Output of a DFT surrogate for possibly hypothetical materials.

Si(110) covered by ZrNi, with Au segregation; ML-r2SCAN with HSE06 band edges (remark: this method failed a lab check); electron injection barrier 0.42 eV
amorphous Sc0.9Hf0.1O1.55 on InGaP2; ML-r2SCAN with hybrid band edges (remark: a learned potential made the glass; this method failed a lab check); electron injection barrier 1.91 eV